{"compound": "Sc3Pd4Ga", "space_group": "P4/mmm", "method": "ML-r2SCAN meta-GGA", "ε2^inter(0.75 eV)": 39.1}
{"compound": "intermetallic Ca₃LaZn₄", "space_group": "P4/mmm", "method": "ML-r2SCAN meta-GGA", "ε2^inter(0.75 eV)": 47.8}
{"compound": "LaVGe3", "space_group": "P63/mmc", "method": "ML-r2SCAN meta-GGA", "ε2^inter(0.75 eV)": 15.4}
{"compound": "Ba₃Nb₁₅Si₂Ge₁₂Pt₉", "space_group": "P4/mmm", "method": "ML-r2SCAN meta-GGA", "ε2^inter(0.75 eV)": 30.1}